ML-r2SCAN+rVV10 predicts that InAgBaSe₃ (space group P2₁/m, no. 11) has an elastic stiffness C11 of 67 GPa. ML-r2SCAN gives Rh₃MnV₂ (space group P4/mmm, no. 123) an elastic stiffness C11 of 344 GPa. ML-r2SCAN predicts that AlTiRu₂ (space group Fm3̄m, no. 225) has an elastic stiffness C11 of 369 GPa. ML-r2SCAN+rVV10 predicts that Ca3ZnS4 (space group Cmmm) has an elastic stiffness C11 of 126 GPa. ML-r2SCAN predicts that W₄PtRu₃Pd₃IrMn₄ (space group P3m1, no. 156) has an elastic stiffness C11 of 409 GPa. ML-r2SCAN gives SnAg₂Ba (space group P4/mmm, no. 123) an elastic stiffness C11 of 69 GPa. ML-r2SCAN predicts that Sc₄SbSe₄ (space group I4/m, no. 87) has an elastic stiffness C11 of 123 GPa. ML-r2SCAN predicts that Zr₄Ga₁₀O₃ (space group I4/mmm, no. 139) has an elastic stiffness C11 of 219 GPa.